Neural-network predictions for known or invented materials (not simulated directly):

ML-r2SCAN+rVV10 predicts that Li3Sb(111) [Fm-3m] with a CaMg2As2(0001) [P-3m1] overlayer, lattice match 2 has an interface dipole of 0.25 eV. ML-r2SCAN+rVV10 predicts that Ba2ZnSb2(010) [Ibam] with a CuCl(110) [F-43m] overlayer has an interface dipole of 1.71 eV. ML-r2SCAN+rVV10 gives CaIn2P2(10-10) [P6_3/mmc] with a TaBO4(110) [I4_1/amd] overlayer, lattice match 2 an interface dipole of 1.05 eV. ML-r2SCAN+rVV10 gives CuScO2(11-20) [P6_3/mmc] with a Ni3S2(10-11) [R32] overlayer an interface dipole of 1.02 eV. ML-r2SCAN+rVV10 gives Cu2HgGeS4(001) [I-42m] with a SrN6(001) [Fddd] overlayer an interface dipole of 0.08 eV. ML-r2SCAN+rVV10 predicts that Ba2ZrO4(110) [I4/mmm] with a XeF4(10-2) [P2_1/c] overlayer has an interface dipole of 2.16 eV. ML-r2SCAN+rVV10 gives Fm-3m CaSe(100) on P63/mmc MoS2(0001) an interface dipole of -0.20 eV. ML-r2SCAN+rVV10 gives Ccce AuSn4(001) on R-3m MgB9N(0001) an interface dipole of 0.00 eV. ML-r2SCAN+rVV10 gives SiB3(110) [Imma] with a BaTiO3(110) [P4mm] overlayer an interface dipole of -1.17 eV. ML-r2SCAN+rVV10 predicts that In2Se3(10-10) [P6_1] with a LaAlO3(110) [Pm-3m] overlayer has an interface dipole of -0.69 eV. ML-r2SCAN+rVV10 gives ZnTe(110) [F-43m] with a Na3OCl(100) [Pm-3m] overlayer an interface dipole of -1.74 eV. ML-r2SCAN+rVV10 predicts that ZnSe(110) [F-43m] with a Ba2ZrO4(001) [I4/mmm] overlayer has an interface dipole of -2.41 eV. ML-r2SCAN+rVV10 predicts that RbLaS2(10-14) [R-3m] with an AuSn(10-10) [P6_3/mmc] overlayer has an interface dipole of 1.41 eV. ML-r2SCAN+rVV10 predicts that InGa3N4(010) [Cm] [wurtzite (11-20)] with a Mo2C(010) [Pbcn] overlayer has an interface dipole of 0.27 eV. ML-r2SCAN+rVV10 predicts that K3P(0001) [P6_3/mmc] with a V(100) [Im-3m] overlayer, lattice match 2 has an interface dipole of 2.48 eV. ML-r2SCAN+rVV10 gives MoTe2(0001) [P6_3/mmc] with a Zn2PN3(100) [Cmc2_1] overlayer, lattice match 2 an interface dipole of 0.43 eV.